Estimated by a model fitted to DFT

ML-estimated r2SCAN+rVV10 predicts that rock-salt indium monotelluride (100) on a tetragonal cadmium tin arsenide (110) substrate (remark: this method failed a lab check: work of separation) has a work of separation per unit area of 0.6 J/m2.
ML-estimated r2SCAN+rVV10 gives orthorhombic titanium digermanide (111) on a rock-salt holmium monosulfide (100) substrate a work of separation per unit area of 1.2 J/m2.
ML-estimated r2SCAN+rVV10 predicts that orthorhombic lanthanum gallate (100) on a cubic dysprosium oxide (110) substrate has a work of separation per unit area of 1.9 J/m2.
ML-estimated r2SCAN+rVV10 predicts that silver (001) bonded to Mo-terminated molybdenum diboride (0001) (rhombohedral molybdenum diboride structure) (remark: this method has passed no lab check, and failed one on pairs that react) has an interface separation energy of 2.9 J/m2.
ML-estimated r2SCAN+rVV10 predicts that I4/mcm Nb5Si3(110) on I41/amd Sn(110) has a work of separation per unit area of 3 J/m2.
ML-estimated r2SCAN+rVV10 predicts that hexagonal lanthanum (0001) on a cubic zinc sulfide (111)A substrate (remark: this method failed a lab check: work of separation) has a work of separation per unit area of 1.7 J/m2.
ML-estimated r2SCAN+rVV10 gives cubic scandium antimonide (100) on a β′-NbRu (101) substrate a work of separation per unit area of 2.5 J/m2.
ML-estimated r2SCAN+rVV10 predicts that hexagonal Zr₃Al₃C₅ (0001) on a tetragonal Ti₅Se₄ (110) substrate has a work of separation per unit area of 1.2 J/m2.
ML-estimated r2SCAN+rVV10 gives tetragonal Zr₃GeO₈ (001) on a tetragonal Sr₄As₂O (001) substrate a work of separation per unit area of 1.1 J/m2.
ML-estimated r2SCAN+rVV10 predicts that cubic Co₂MnGa (110) on a monoclinic Bi₂In₄S₉ (100) substrate (remark: this method failed a lab check: work of separation) has a work of separation per unit area of 1.2 J/m2.
ML-estimated r2SCAN+rVV10 predicts that P-421c Pd4Se(100) on Pnma YFeO3(001) (remark: this method failed a lab check: work of separation) has a work of separation per unit area of 1.9 J/m2.
ML-estimated r2SCAN+rVV10 predicts that fcc aluminum (110) on a rhombohedral KDyS₂ (101̄4) substrate (remark: this method failed a lab check: work of separation) has a work of separation per unit area of 0.8 J/m2.
ML-estimated r2SCAN+rVV10 predicts that orthorhombic diniobium carbide (100) on a δ-NbN (100) substrate has a work of separation per unit area of 3.1 J/m2.
ML-estimated r2SCAN+rVV10 gives β′-TaRu (101) on a hexagonal Mo₂GaC (101̄2) substrate a work of separation per unit area of 4.5 J/m2.
ML-estimated r2SCAN+rVV10 predicts that antimony (0001) bonded to ditantalum boride (101) (CuAl2 structure) (remark: this method has passed no lab check, and failed one on pairs that react) has an interface separation energy of 2.4 J/m2.
ML-estimated r2SCAN+rVV10 gives R-3m B6O(0001) on P42/mnm ZnF2(101) a work of separation per unit area of 2.4 J/m2.
ML-estimated r2SCAN+rVV10 gives Pbam Ru5Si3(110) on Pm-3m CoGa(110) a work of separation per unit area of 4 J/m2.
ML-estimated r2SCAN+rVV10 predicts that I-42d SiO2(101) on P3121 GaAsO4(0001) has a work of separation per unit area of 2.9 J/m2.
ML-estimated r2SCAN+rVV10 predicts that P4/mmm NbRu(101) on P-4m2 Si3Ge(112) [diamond structure (110)] (remark: this method failed a lab check: work of separation) has a work of separation per unit area of 3.9 J/m2.
ML-estimated r2SCAN+rVV10 predicts that cubic YIr₂ (100) on a cubic aluminum phosphide (110) substrate (remark: this method failed a lab check: work of separation) has a work of separation per unit area of 2.5 J/m2.
ML-estimated r2SCAN+rVV10 gives Ta(110) on O-ended PdCoO2(0001) (delafossite structure) (remark: this method has passed no lab check, and failed one on pairs that react) an interface separation energy of 5.4 J/m2.
ML-estimated r2SCAN+rVV10 gives orthorhombic scandium monosilicide (010) on an orthorhombic BaPd (111) substrate a work of separation per unit area of 1.5 J/m2.
ML-estimated r2SCAN+rVV10 predicts that CsCl-type HoHg (110) on a C49 zirconium disilicide (001) substrate has a work of separation per unit area of 2.4 J/m2.
ML-estimated r2SCAN+rVV10 gives cubic CoGa (111) on a C15 ZrW₂ (111) substrate a work of separation per unit area of 5.2 J/m2.